{"compound": "In2WCu6", "space_group": "#36", "method": "ML-r²SCAN", "plasma frequency [eV]": 3.48}
{"compound": "Al6InCo9Bi2", "space_group": "#10", "system": "Al_Co–Co_Al double antisite, charge: 0", "method": "ML-r²SCAN", "energy to exchange two nearby atoms [eV]": 1.17}
{"compound": "glassy Ge–Te–Se (4 at.% Ge, 71 at.% Te and 25 at.% Se)", "method": "ML-r2SCAN+rVV10", "remark": "a learned potential made the glass", "density [g/cm³]": 5.40}
{"compound": "TcMo on amorphous SiO2", "method": "ML-r²SCAN", "remark": "a learned potential made the glass", "unrelaxed work of separation [J/m²]": 1.66}